Estimated by a model fitted to DFT

{"compound": "BaAg2 (011)/Hf2Te (001)", "method": "ML-predicted r2SCAN+rVV10", "work of separation [J/m²]": 0.96}
{"compound": "Ru5Si3 (110)/titanium trialuminide (001)", "method": "ML-predicted r2SCAN+rVV10", "work of separation [J/m²]": 4.74}
{"compound": "YNi2 (111)/tantalum diboride (10-11)", "method": "ML-predicted r2SCAN+rVV10", "work of separation [J/m²]": 3.31}
{"compound": "barium metaplumbate (121)/cubic carbon (110)", "method": "ML-predicted r2SCAN+rVV10", "work of separation [J/m²]": 2.3}
{"compound": "thorium (100)/hafnium monosilicide (110)", "method": "ML-predicted r2SCAN+rVV10", "work of separation [J/m²]": 2.52}
{"compound": "zinc (0001)/PtCoO2 (0001)", "method": "ML-predicted r2SCAN+rVV10", "work of separation [J/m²]": 4.63}
{"compound": "dihafnium sulfide (0001)/Gd2BiO2 (101)", "method": "ML-predicted r2SCAN+rVV10", "work of separation [J/m²]": 3.01}
{"compound": "Fd-3m PrPt2(100) on Pnnm In4Se3(010)", "method": "ML-predicted r2SCAN+rVV10", "remark": "this method failed a lab check: work of separation", "work of separation [J/m²]": 1.53}
{"compound": "SrMg2N2 (0001)/cesium zirconium chloride (111)", "method": "ML-predicted r2SCAN+rVV10", "work of separation [J/m²]": 0.34}
{"compound": "Ni5Ge3 (110)/HfRu (100)", "method": "ML-predicted r2SCAN+rVV10", "work of separation [J/m²]": 4.45}
{"compound": "c-BN (100)/zirconium oxysulfide (100)", "method": "ML-predicted r2SCAN+rVV10", "work of separation [J/m²]": 2.63}
{"compound": "P42/mnm MoO2(100) on Cmcm Ta3N5(110)", "method": "ML-predicted r2SCAN+rVV10", "remark": "this method failed a lab check: work of separation", "work of separation [J/m²]": 1.26}
{"compound": "P63/mmc Os(10-11) on Fm-3m KI(100)", "method": "ML-predicted r2SCAN+rVV10", "remark": "this method failed a lab check: work of separation", "work of separation [J/m²]": 0.79}
{"compound": "vanadium (100)/calcium titanate (100)", "method": "ML-predicted r2SCAN+rVV10", "remark": "this method failed a lab check: work of separation", "work of separation [J/m²]": 2.8}
{"compound": "P6322 Ni3N(11-21) on P63/mmc Ru(10-11)", "method": "ML-predicted r2SCAN+rVV10", "work of separation [J/m²]": 5.2}
{"compound": "Pd2B (101)/tungsten carbide (10-10)", "method": "ML-predicted r2SCAN+rVV10", "work of separation [J/m²]": 3.14}
{"compound": "NiSi3P4 (102)/K3OI (110)", "method": "ML-predicted r2SCAN+rVV10", "work of separation [J/m²]": 0.43}
{"compound": "Pm-3m ZrRu(111) on F-43m VFeSb(110)", "method": "ML-predicted r2SCAN+rVV10", "remark": "this method failed a lab check: work of separation", "work of separation [J/m²]": 3.67}
{"compound": "AuSn4 (010)/indium antimonide (100)", "method": "ML-predicted r2SCAN+rVV10", "remark": "this method failed a lab check: work of separation", "work of separation [J/m²]": 1.09}
{"compound": "P63/mmc La(0001) on P4/mmm PdHg(101)", "method": "ML-predicted r2SCAN+rVV10", "work of separation [J/m²]": 2.49}
{"compound": "gallium (111)/bismuth telluride (0001)", "method": "ML-predicted r2SCAN+rVV10", "remark": "this method failed a lab check: work of separation", "work of separation [J/m²]": 0.55}
{"compound": "CuAu3 (110)/ruthenium (0001)", "method": "ML-predicted r2SCAN+rVV10", "work of separation [J/m²]": 3.25}
{"compound": "titanium ditelluride (0001)/diiridium phosphide (110)", "method": "ML-predicted r2SCAN+rVV10", "work of separation [J/m²]": 1.13}
{"compound": "platinum digermanide (101)/hexagonal cadmium sulfide (10-10)", "method": "ML-predicted r2SCAN+rVV10", "remark": "this method failed a lab check: work of separation", "work of separation [J/m²]": 0.92}